According to ML-r2SCAN and r2SCAN+rVV10, Rb8Ce6Pu2Te2S17 [Cc] has an ε(0) of 15.
According to ML-hybrid DFT (HSE06), SbTe$_2$ [C2/m] has a high-frequency dielectric constant ε$_∞$ of 20.
According to ML-DFT (r2SCAN), Na$_2$SrAc$_2$O$_6$ [P$\bar{3}$m1] has a formation energy from the elements of -2.6 eV atom⁻¹.
According to ML-r2SCAN+U, Mg$_2$V$_2$O$_7$ [P2$_1$/c] has a CBM effective mass of 14 m_e.
At the ML-DFT (r2SCAN) level, Pd$_3$AgZn$_{12}$ [P4/mmm] shows an estimated energy band gap of 0.0 eV.
According to ML-r2SCAN+rVV10, amorphous La33Mo29Ta24Al14 oxide (remark: a learned potential made the glass) has a ΔE$_{form}$ of -3.1 eV atom⁻¹.
According to ML-r2SCAN+rVV10, ordered Cs$_{0.5}$K$_{0.5}$YMnSe$_3$ [P2$_1$] has a bulk elastic modulus of 32 GPa.
At the ML model of a dielectric-dependent hybrid + spin-orbit coupling level, the KTa$_{0.75}$Nb$_{0.25}$O$_3$–Ba$_{0.5}$Sr$_{0.5}$GeO$_3$ heterointerface, coherently strained to (001)-oriented SrZrO$_3$ (remark: this method failed a lab check) shows a ΔE$_v$ (KTa$_{0.75}$Nb$_{0.25}$O$_3$ relative to Ba$_{0.5}$Sr$_{0.5}$GeO$_3$) of -0.3 eV.